Machine-learning estimates, not calculations

crystal	symmetry	case	method	remark	result
4H-SiC	P63mc	Be on C's site next to In on C's site	estimated HSE	shallow levels aren't counted	transition level above valence band (+2/+1) 0.2 eV
monoclinic hafnium oxide	P21/c, monoclinic	defect pair of vanadium at an interstitial site and an arsenic substitutional on hafnium	ML-HSE	shallow levels aren't counted	transition level above valence band (+2/+1) 2.77 eV
wurtzite gallium nitride	-	titanium–fluorine complex (Ti_Ga–F_N)	estimated HSE	shallow levels aren't counted	transition level above valence band (+1/0) 2.78 eV
m-zirconia	-	nickel–yttrium complex (Ni_i–Y_Zr)	surrogate HSE	shallow levels aren't counted	transition level above valence band (0/-1) 3.41 eV
alpha-alumina	R-3c, rhombohedral	sulfur–calcium complex (S_O–Ca_Al)	ML-predicted HSE	shallow levels aren't counted	transition level above valence band (+1/0) 2.27 eV